ML-r2SCAN+rVV10 gives the TiC(100)/monolayer GaS junction an unrelaxed work of separation W_sep of 0.42 J m⁻².

ML-r2SCAN+rVV10 predicts that the VS2/monolayer TiS3 junction has an unrelaxed work of separation W_sep of 0.31 J m⁻².